Please note that all values here are machine-learned estimates of the indicated method's results, not actual calculations or measurements. Some random noise has been added.

The ML-predicted HSE06 functional places the pair stabilization energy (energy saved by combining two neutral defects into a neutral complex) for Ge (Fd-3m) containing Ba on the Ge sublattice and a single Mo interstitial as nearest neighbours at 2.25 eV.
Property: binding energy (cost of moving the two defects far apart, all species neutral); system: C on the Si sublattice paired with a single La atom replacing Si at nearest-neighbour distance in SiGe, ordered as zinc blende (the real alloy is random); ML-predicted HSE06 value: about 0.83 eV.
For a single Ni interstitial as a nearest neighbour of a single Mg atom replacing Si in silicon, we find the ML-predicted HSE06 association energy (energy released on pairing, with all species neutral) to be about 1.8 eV.
Method: ML-predicted HSE06; property: pairwise binding energy; structure: a pair of adjacent defects in SiGe comprising one W atom in place of a host Ge atom and the La_Ge substitutional defect (remark: all defects neutral); value: 1.4 eV.
Estimated complex binding energy (sum of the two neutral formation energies minus that of the neutral pair) for interstitial Cl in the first coordination shell of the Cl-on-Ge substitution in germanium (ML-predicted HSE06): 2.2 eV.
With exchange and correlation described by ML-predicted HSE06, the neutral-interstitial binding energy for Na at an interstitial site attached to the Mg2V cluster in germanium is about 1.4 eV.
At the ML-predicted HSE06 level, the binding energy (separated minus paired, all defects neutral) for the 1NN complex of B substituting for Si with one In atom in place of a host Si atom in SiGe, ordered as zinc blende (the real alloy is random) is 0.3 eV.
What does ML-predicted HSE06 give for the pair binding energy (energy of the isolated neutral defects minus that of the neutral pair) of the Cd-on-Ge substitution adjacent to Al substituting for Ge in SiGe (F-43m)? 0.61 eV.
For the Ag interstitial as a nearest neighbour of an interstitial Ni atom in Ge (Fd-3m) (remark: all defects neutral), the ML-predicted HSE06 binding energy is 0.76 eV.
Based on ML-predicted HSE06, the pairing energy (isolated neutral defects minus neutral pair, positive if bound) for the 1NN complex of the Se_Ge substitutional defect with Y at a site normally held by Ge in SiGe is estimated at about 1.2 eV.
ML-predicted HSE06 puts the pair binding energy (energy of the isolated neutral defects minus that of the neutral pair) for a single Na atom replacing Ge with Sc on the Si sublattice as its nearest neighbour in SiGe, ordered as zinc blende (the real alloy is random) at 3.0 eV.
If you need the interstitial-to-cluster binding energy for the Ru interstitial attached to a single Te3V defect in Si (remark: all defects neutral), ML-predicted HSE06 gives about 1.3 eV.
Using ML-predicted HSE06, we find that the trapping energy (energy released when the neutral cluster binds one more neutral interstitial) for silicon containing one vanadium atom in an interstitial position attached to a vacancy decorated with four Se on adjacent substitutional sites is 0.06 eV.
